Estimates from a network trained on simulations for known or invented materials

Cu in contact with AlGaN₂(0001); ML-r²SCAN; interface energy E_int 1.72 J m⁻²
a-Si₀.₈₃Zr₀.₁₇O₀.₈N₀.₈; ML-r2SCAN with HSE06's shift (remark: a learned potential made the glass; this method failed a lab check); predicted Tauc-plot optical bandgap 3.77 eV
ordered Sn₀.₂Ge₀.₈Se (Immm, No. 71), temperature: 300; ML-r2SCAN+rVV10; isotopically pure average lattice thermal conductivity at 300 K (r2SCAN, BTE) 2.03 W/m·K
junction between NaₓAg₁₋ₓNbO₃ (x = 0.5) and Ba₀.₅Sr₀.₅Zr₀.₇₅Sn₀.₂₅O₃, strained to LaScO₃ (001); an ML model of a dielectric-dependent hybrid with spin–orbit coupling (remark: this method failed a lab check); valence band discontinuity ΔEv (positive if higher in Na₀.₅Ag₀.₅NbO₃) 1.13 eV
cation-ordered rocksalt Li₃NbO₄, H interstitial (Hᵢ); ML-DD-RSH-CAM (remark: further charges may be stable); trap level Et − Ev (0/+1) 5.50 eV
LiTa₃N₄(101) (Pmma, No. 51); ML-r²SCAN; surface energy σ 2.26 J m⁻²
RbAcS₂ (P6₃/mmc, No. 194), Rb vacancy (V_Rb) diffusion, ion charge: 1, path: the easiest; ML-HSE06 on a learned potential's paths; activation energy for migration 0.66 eV
NbW₆(101̄4) (R3̄m, No. 166); ML-r²SCAN; work function 4.15 eV
RbDyHgTe₃(112) (I4₁cd, No. 110); ML-r2SCAN+rVV10 (remark: 4f levels left out); ionization potential 4.87 eV
NbN(100)/ZrSe₂ monolayer contact; ML-r2SCAN+rVV10; unrelaxed interfacial cleavage energy 1.42 J m⁻²
CaSc₂S₄ (Pnma, No. 62), Co substitutional on Sc (Co_Sc), in the growth environment that most promotes this defect; ML-r2SCAN with HSE06 band edges (remark: further charges may be stable); defect formation energy E^f for a mid-gap Fermi level 1.07 eV
Sc₄MnRu₃ (I4/mmm, No. 139); ML-r²SCAN; predicted VBM–CBM gap 0.00 eV